Machine-learning estimates, not calculations

Crystal & Method & Remark & Work of separation [J/m²] \\
\hline
TaN(11$\bar{2}$0) [P$\bar{6}$m2]/SrCO$_3$(001) [Pnma] interface & ML-r2SCAN+rVV10 & this method failed a lab check: work of separation & 1.7 \\
Co$_2$MnSi(110) [Fm$\bar{3}$m]/Si(100) [Fd$\bar{3}$m] interface & ML-r2SCAN+rVV10 & this method failed a lab check: work of separation & 3.3 \\
Ti$_4$O$_5$(101) [I4/m]/NiMnSb(110) [F$\bar{4}$3m] interface & ML-r2SCAN+rVV10 & - & 2.6 \\
Ba$_2$ZnBi$_2$(010) [Ibam]/Cs$_2$SnCl$_6$(110) [Fm$\bar{3}$m] interface & ML-r2SCAN+rVV10 & - & 0.7 \\
Hf$_2$Si(001) [I4/mcm]/Mn$_2$Au(103) [I4/mmm] interface & ML-r2SCAN+rVV10 & - & 3.3 \\
V$_3$S(110) [I$\bar{4}$2m]/ThSe$_2$(100) [Pnma] interface & ML-r2SCAN+rVV10 & this method failed a lab check: work of separation & 1.3 \\
LaZn(100) [Pm$\bar{3}$m]/Li$_3$As(0001) [P6$_3$/mmc] interface & ML-r2SCAN+rVV10 & this method failed a lab check: work of separation & 1.1 \\
F-43m AlSb(110) on F-43m BP(100) & ML-r2SCAN+rVV10 & - & 1.6 \\
WC(10$\bar{1}$0) [P$\bar{6}$m2]/LaOBr(001) [P4/nmm] interface & ML-r2SCAN+rVV10 & this method failed a lab check: work of separation & 0.2 \\
Y$_2$C(0001) [R$\bar{3}$m]/BaAg$_2$(112) [Imma] interface & ML-r2SCAN+rVV10 & - & 1.6 \\
MgB$_2$(0001) [P6/mmm]/Ir$_2$Si(001) [Pnma] interface & ML-r2SCAN+rVV10 & - & 3.9 \\
TiW(100) [Fd$\bar{3}$m] [bcc (100)]/TbTe(100) [Fm$\bar{3}$m] interface & ML-r2SCAN+rVV10 & - & 2.2 \\
Tl(0001)/MnP-structured PdSi(011) stack & ML-r2SCAN+rVV10 & this method has passed no lab check, and failed one on pairs that react & 1.4 \\
Pb(100) [Fm$\bar{3}$m]/RuIn$_3$(101) [P4$_2$/mnm] interface & ML-r2SCAN+rVV10 & this method failed a lab check: work of separation & 1.3 \\
P41212 TeO2(100) on Pnma InSbS3(001) & ML-r2SCAN+rVV10 & - & 0.2 \\
Li(100) [Im$\bar{3}$m]/ZrO$_2$(001) [P4$_2$/nmc] interface & ML-r2SCAN+rVV10 & this method failed a lab check: work of separation & 1.4 \\
Cu(110) [Fm$\bar{3}$m]/Sc$_2$Te$_3$(001) [Fddd] interface & ML-r2SCAN+rVV10 & this method failed a lab check: work of separation & 1.2 \\
V(110)/β-YF3-structured YF$_3$(111) stack & ML-r2SCAN+rVV10 & this method failed a lab check: a work of adhesion's change between two substrates & 1.1 \\
Ag(110) [Fm$\bar{3}$m]/CoGe(100) [C2/m] interface & ML-r2SCAN+rVV10 & - & 2 \\
Ga(010)/Hf-terminated orthorhombic perovskite-structured SrHfO$_3$(101) stack & ML-r2SCAN+rVV10 & this method failed a lab check: a work of adhesion's change between two substrates & 0.9 \\
Na(100) [Im$\bar{3}$m]/Sr$_2$ZnN$_2$(001) [I4/mmm] interface & ML-r2SCAN+rVV10 & this method failed a lab check: work of separation & 0.5 \\
Cmcm SrSn(010) on Im-3m Mo(110) & ML-r2SCAN+rVV10 & - & 1.8 \\
SrCaGe(100) [Pnma]/BaTe$_2$(100) [I4/mcm] interface & ML-r2SCAN+rVV10 & - & 1.4 \\
NbSb$_2$(10$\bar{1}$) [C2/m]/CoSi$_2$(111) [Fm$\bar{3}$m] interface & ML-r2SCAN+rVV10 & - & 1.5 \\
I-42d CuInSe2(101) on Fm-3m NaCl(100) & ML-r2SCAN+rVV10 & - & 0.2 \\
Pd(111)/shcherbinaite-structured V$_2$O$_5$(001) stack & ML-r2SCAN+rVV10 & this method failed a lab check: a work of adhesion's change between two substrates & 0.8 \\
Pb(100) [Fm$\bar{3}$m]/SrTl(110) [Pm$\bar{3}$m] interface & ML-r2SCAN+rVV10 & - & 1.1 \\
PdSe$_2$(001) [Pbca]/AuBr(001) [P4$_2$/ncm] interface & ML-r2SCAN+rVV10 & - & 0.3 \\
FePt(001) [P4/mmm]/ZrO$_2$(100) [Pca2$_1$] interface & ML-r2SCAN+rVV10 & this method failed a lab check: work of separation & 2.1 \\
NbGe$_2$(10$\bar{1}$0) [P6$_2$22]/Mo$_5$Si$_3$(110) [I4/mcm] interface & ML-r2SCAN+rVV10 & - & 3.4 \\
Ti$_2$O(10$\bar{1}$0) [P$\bar{3}$m1]/Ir$_3$Si$_4$(100) [Pnma] interface & ML-r2SCAN+rVV10 & - & 4.5 \\
GdTaO$_4$(001) [P2/c]/BiOF(001) [P4/nmm] interface & ML-r2SCAN+rVV10 & - & 1.3 \\